These calculated values have been blurred a little, so none is exact.

What does approximate r2SCAN+rVV10 with HSE06 band edges give for the band offset VBM(film) − VBM(substrate) of P21/c La2SiO5(10-1) on I-42d SiO2(100)? 2.34 eV.
Density functional theory with approximate DFT (r2SCAN) puts the complex binding energy for ($\mathrm{W_{Hf}}$–$\mathrm{Zr_{Hf}}$)$^{0}$ formed from $\mathrm{W_{Hf}}^{0}$ + $\mathrm{Zr_{Hf}}^{0}$ (energy cost of separating the pair) for Zr replacing Hf next to W replacing Hf in baddeleyite-type HfO$_2$ at -0.17 eV.
With the approximate hybrid DFT (HSE06) functional, the complex binding energy for neutral defects (energy cost of separating the pair) for Ti replacing In next to Ge replacing In in cubic In$_2$O$_3$ works out to -0.15 eV.
We report the approximate r2SCAN+rVV10 with HSE06 band edges band offset VBM(bottom layer) − VBM(top layer) for a vertical ZnPS$_3$/In2Se3-oct heterostructure of monolayers (remark: this method failed a lab check: barrier for holes) as about 0.5 eV.
If approximate hybrid DFT (HSE06) is used for Zr on La's site in hexagonal La2O3 (P-3m1), the resulting transition level (+1/-1) above E$_v$ is about 5.03 eV.
Approximate r2SCAN+rVV10 with HSE06 band edges | a cubic ZrB$_{12}$ (100) contact to monoclinic BiVO$_4$ (010) (remark: this method failed a lab check: a barrier's change between two metals on one substrate) | p-SBH | 3.28 eV
The approximate hybrid DFT (HSE06) result for the complex binding energy for neutral defects (energy cost of separating the pair) of the O self-interstitial next to the O self-interstitial in hexagonal La$_2$O$_3$ is about -0.78 eV.
[approximate DFT (r2SCAN)] The segregation energy per defect for a Σ5(310) W GB with S_W at the compressed site is -3.5 eV.
The approximate DFT (r2SCAN) prediction for the metastable donor level (+1/0) above E$_v$ of O on P's site next to S on P's site in zinc-blende InP (F-43m) (remark: the host may rearrange around O_P–S_P(0)) is about 0.83 eV.
The approximate DFT (r2SCAN) data give the energy of the highest saddle point for an impurity jump for diffusion of Sc-site Y via Sc vacancies in cubic Sc$_2$O$_3$ (Ia$\bar{3}$, bixbyite, triply negative) as about 2.70 eV.
For Ge on In's site next to Mg on In's site in bixbyite In2O3 (Ia-3), the complex binding energy for ($\mathrm{Ge_{In}}$–$\mathrm{Mg_{In}}$)$^{0}$ formed from $\mathrm{Ge_{In}}^{+1}$ + $\mathrm{Mg_{In}}^{-1}$ (energy cost of separating the pair) expected from approximate PBE0 is 0.33 eV.
With the approximate DFT (r2SCAN) functional, the complex binding energy for ($\mathrm{Cd_{Ga}}$–$\mathrm{Ga_{i}}$)$^{+2}$ formed from $\mathrm{Cd_{Ga}}^{-1}$ + $\mathrm{Ga_{i}}^{+3}$ (energy cost of separating the pair) for Cd on Ga's site next to interstitial Ga in wurtzite GaN (P63mc) works out to 2.36 eV.
In the approximate DFT (r2SCAN) description of migration of the Br interstitial in orthorhombic YF$_3$ (Pnma, orthorhombic, singly positive), the ΔE$_m$ ([0 1 0] direction) is about 0.9 eV.
Estimated 3D migration energy barrier E$_m$ for migration of the Ti interstitial in cubic Sc$_2$O$_3$ (Ia$\bar{3}$, bixbyite, doubly positive, unpaired electrons: 2) (approximate hybrid DFT (HSE06)): about 2.10 eV.
We report the approximate DFT (r2SCAN) E$_{rel}$ (lowest found at r = 3.96 Å, q = -1, zero at the nearest pair) for Ta replacing W next to O replacing S in tungstenite (WS$_2$) (P6$_3$/mmc) as about 0.23 eV.
For diffusion of Al-site Ga via Al vacancies in hexagonal AlN (P6$_3$mc, wurtzite, triply negative), approximate DFT (r2SCAN) gives the 2D migration barrier in the (0 0 1) plane as 2.01 eV.
The entry for Ga_Ge at the a-Ti$_{0.33}$(Si,Ge)0.67/Si$_{0.5}$Ge$_{0.5}$ interface (layer 1, site 3, neighbors: 1 Ti + 2 Ge + 1 Si, sample 2) records the approximate r2SCAN (Ansatz, on VASP's structure, k points: 4) E$_{seg}$ relative to the bulk as about -0.26 eV.
The approximate DFT (r2SCAN) number for the segregation free energy at grain boundaries (ΔF$_{seg}$) of Ca dissolved in Ta at 900 K is -1.18 eV.
